ML-DFT (r2SCAN) gives Lu2CoSi2 (space group C2/m) a longitudinal acoustic velocity of 5.02 km s⁻¹.
ML-DFT (r2SCAN) gives tetragonal Ca2AuPd9 (space group P4/mmm) a longitudinal acoustic velocity of 4.15 km s⁻¹.
ML-DFT (r2SCAN) gives La4InAu3 (space group R-3m) a longitudinal acoustic velocity of 3.02 km s⁻¹.
ML-DFT (r2SCAN) predicts that monoclinic Al5Zn2Ag6Pd (space group P21/m) has a longitudinal acoustic velocity of 4.52 km s⁻¹.
ML-DFT (r2SCAN) predicts that tetragonal V5ZnP (space group P4/mmm) has a longitudinal acoustic velocity of 6.61 km s⁻¹.
ML-DFT (r2SCAN) gives rhombohedral Y3Zn3In3GaAs3Se7 (space group R3) a longitudinal acoustic velocity of 3.91 km s⁻¹.
ML-DFT (r2SCAN) predicts that cubic In6Mg23P (space group Fm-3m) has a longitudinal acoustic velocity of 4.80 km s⁻¹.
ML-DFT (r2SCAN) gives Cu3Au2Ge (space group Cm) a longitudinal acoustic velocity of 3.61 km s⁻¹.
ML-DFT (r2SCAN) gives tetragonal Ca2Ni4Ge3Si (space group P-4m2) a longitudinal acoustic velocity of 5.43 km s⁻¹.
ML-DFT (r2SCAN) gives orthorhombic CuCoO(AsO4) (space group Pnnm) a longitudinal acoustic velocity of 5.96 km s⁻¹.
ML-DFT (r2SCAN) gives orthorhombic SrGaON (space group Cmmm) a longitudinal acoustic velocity of 6.01 km s⁻¹.
ML-r2SCAN+rVV10 predicts that triclinic C14H24HgN2O10Fe4 (space group P-1) has a longitudinal acoustic velocity of 3.40 km s⁻¹.
ML-DFT (r2SCAN) predicts that hexagonal CaCrAl3 (space group P63/mmc) has a longitudinal acoustic velocity of 6.72 km s⁻¹.
ML-DFT (r2SCAN) predicts that tetragonal LaPt5Sc2 (space group I4/mmm) has a longitudinal acoustic velocity of 4.02 km s⁻¹.
ML-r2SCAN+rVV10 gives monoclinic Ag2AsF6 (space group C2/m) a longitudinal acoustic velocity of 2.84 km s⁻¹.
ML-DFT (r2SCAN) predicts that monoclinic Ca12Zn2IrAu (space group Pm) has a longitudinal acoustic velocity of 3.55 km s⁻¹.
ML-r2SCAN+U gives Mo2P3O10 (space group P-1) a longitudinal acoustic velocity of 5.93 km s⁻¹.
ML-DFT (r2SCAN) predicts that Y2IrSn3 (space group P63/mmc) has a longitudinal acoustic velocity of 4.13 km s⁻¹.
ML-r2SCAN+rVV10 predicts that monoclinic ZnH26C28N2O12 (space group P21) has a longitudinal acoustic velocity of 4.13 km s⁻¹.
ML-DFT (r2SCAN) predicts that Y6Co3Si4Ni7 (space group Pm) has a longitudinal acoustic velocity of 5.38 km s⁻¹.
ML-DFT (r2SCAN) predicts that ScBaCo4Ge4 (space group P4/mmm) has a longitudinal acoustic velocity of 4.74 km s⁻¹.
ML-DFT (r2SCAN) predicts that Sc4Cu3Si (space group P4/mmm) has a longitudinal acoustic velocity of 5.79 km s⁻¹.
ML-DFT (r2SCAN) predicts that monoclinic Li2Ca2Fe3Ru (space group Pm) has a longitudinal acoustic velocity of 4.39 km s⁻¹.
ML-DFT (r2SCAN) predicts that monoclinic Mn2InRhO6 (space group P21/c) has a longitudinal acoustic velocity of 6.61 km s⁻¹.
ML-r2SCAN+rVV10 predicts that orthorhombic potassium tetrathioantimonate (space group Pnma) has a longitudinal acoustic velocity of 3.58 km s⁻¹.
ML-DFT (r2SCAN) gives hexagonal V4AsAuC2 (space group P-6m2) a longitudinal acoustic velocity of 6.19 km s⁻¹.
ML-DFT (r2SCAN) predicts that cubic distrontium silicide (space group Fm-3m) has a longitudinal acoustic velocity of 4.34 km s⁻¹.
ML-DFT (r2SCAN) gives hexagonal Y4AlCrPt12N4 (space group P6/mmm) a longitudinal acoustic velocity of 4.66 km s⁻¹.
ML-DFT (r2SCAN) predicts that ZrNb2C3 (space group Immm) has a longitudinal acoustic velocity of 8.69 km s⁻¹.
ML-DFT (r2SCAN) predicts that tetragonal magnesium selenate (space group P-42m) has a longitudinal acoustic velocity of 5.08 km s⁻¹.
ML-DFT (r2SCAN) gives rhombohedral BaMg2Mn2Ge2 (space group R-3m) a longitudinal acoustic velocity of 4.64 km s⁻¹.
ML-DFT (r2SCAN) gives hexagonal NaMgCu (space group P-62m) a longitudinal acoustic velocity of 4.34 km s⁻¹.